{"formula": "potassium lithium iron chloride K4LiFe3Cl14", "sg": "No. 12", "xc": "ML-r2SCAN+U+rVV10 shifted to the HSE06 gap", "estimated blueshift of the absorption onset from the bandgap [eV]": 0.13}
{"formula": "La-Sn-Ni compound LaSn4Ni2", "sg": "No. 139", "xc": "ML-r2SCAN", "electronic DOS g(EF) [per eV per atom]": 0.50}
{"formula": "Bi2B2Pt3Se2", "sg": "No. 156", "xc": "ML-r2SCAN", "imaginary part of the dielectric constant at a wavelength of 633 nm": 18}
{"formula": "barium protactinium fluoride Ba3PaF10", "sg": "No. 63", "xc": "ML-r2SCAN", "estimated V(∂Eg^dir/∂V) [eV]": 0.4}
{"formula": "Ca2H3Cl", "sg": "P-3m1", "xc": "ML-r2SCAN shifted to the HSE06 gap", "index of refraction at 589 nm for light polarized perpendicular to the c-axis": 2.2}
{"formula": "lanthanum copper selenide LaCu3Se3", "sg": "No. 162", "xc": "ML-r2SCAN + spin-orbit coupling", "SOC-induced spin-splitting parameter α (conduction band) [eV Å]": 0.000}
{"formula": "scandium rhodium carbide Sc2Rh2C3", "sg": "No. 1", "xc": "ML-r2SCAN", "αs (opaque sample) [%]": 51}
{"formula": "lanthanum titanium bromide LaTiBr7", "sg": "No. 14", "xc": "ML-r2SCAN", "energy of the next conduction band above the lowest one [eV]": 0.0}
{"formula": "Ta-Zn-Co-Pt compound Ta2ZnCo2Pt", "sg": "No. 1", "xc": "ML-r2SCAN", "estimated band gap with SOC [eV]": 0.0}
{"formula": "aluminum tin oxide Al8Sn2O15", "sg": "No. 15", "xc": "ML-r2SCAN", "cohesive energy of the solid [eV atom⁻¹]": 6.0}
{"formula": "Ti2WO6", "sg": "P42/mnm", "case": "(100) surface, from the bulk band edges", "xc": "ML-r2SCAN+U", "E_vac − E_CBM [eV]": 5.0}
{"formula": "Sc4HgSe7", "sg": "Cm", "xc": "ML-r2SCAN", "electron-polaron mass m_pol [m₀]": 1.1}